Learned estimates of DFT results (not simulated directly)

ML-r2SCAN+rVV10 run on cesium hydroselenide [P21/m] finished: mean electron mass = 0.39 electron masses
ML-r2SCAN+rVV10 with HSE06 band edges run on RuAl(110) on MgWO4(−111) finished: electron barrier = 0.91 eV
ML-r²SCAN run on Ca2TiZn3CuSi3 [P-4m2], neutral Ti vacancy, Ti-rich finished: defect formation energy = 1.71 eV
ML-r²SCAN run on La3N5P [P-1], neutral nitrogen vacancy (V_{N}), N-rich finished: defect formation energy = 0.07 eV
ML-r²SCAN run on Rh [Fm-3m], dilute Te solute finished: heat of solution from its element = 0.37 eV
ML-r2SCAN+rVV10 run on Sn(100) on B-terminated ZrB2(0001) (remark: this method failed a lab check) finished: work of separation = 2.45 J/m²
ML-r2SCAN+rVV10 run on Td-MoTe2–1L MoSi2N4 interface finished: unrelaxed work of separation = 0.27 J/m²
ML-r2SCAN+rVV10 with HSE06 band edges run on tetragonal AlInP2(100) [zincblende (110)] covered by tetragonal AlInAs2(100) [zincblende (110)] finished: valence offset (film less substrate) = 0.46 eV
ML-r2SCAN+U run on SrNiP2O7 [P21/c] finished: mean electron mass = 36 electron masses
ML-HSE run on O12Sb4Sn [P21/c] finished: estimated band gap = 2.54 eV
ML-HSE06 on a learned potential's paths run on Ge2MgO5 [Pnma], oxygen vacancy hopping, ion charge: -2, path: the easiest finished: migration barrier = 0.68 eV
ML-r²SCAN run on amorphous SiO2/HfO2 with a mixed-oxide dipole layer (50% Sr, 50% Pr) (remark: a learned potential made the glass; this method failed a lab check; the HfO2 is largely crystalline) finished: threshold shift = -0.937 V